Values estimated by a neural network for real and hypothetical materials (not calculations)

Within ML-r2SCAN+rVV10, C9H10AsMgO4 in P-1 is found to have an electron DOS mass m_de of 6.6 m_e.
Within ML-r2SCAN+rVV10, the cesium potassium thallium chloride Cs₂KTlCl₆ in Fm3̄m is found to have an electron DOS mass m_de of 0.79 m_e.
Within ML-r2SCAN+rVV10, Rb₁₈Br₆Cl₂O₃F₄ in P3m1 is found to have an electron DOS mass m_de of 0.43 m_e.
Within ML-r2SCAN+rVV10, Sr4Li3NbSe10 in C2/m is found to have an electron DOS mass m_de of 3.5 m_e.
Within ML-r2SCAN, the strontium calcium neptunium nitride Sr₂CaNpN₄ in Fmm2 is found to have an electron DOS mass m_de of 6.0 m_e.
Within ML-r2SCAN, NdSi4Hg2P5O22 in R-3m is found to have an electron DOS mass m_de of 1.51 m_e.
Within ML-r2SCAN+rVV10, the palladium platinum sulfide PdPt₃S₈ in R3̄m is found to have an electron DOS mass m_de of 1.12 m_e.
Within ML-r2SCAN+U, Na₂Mn(SO₄)F₃ in P1̄ is found to have an electron DOS mass m_de of 12.5 m_e.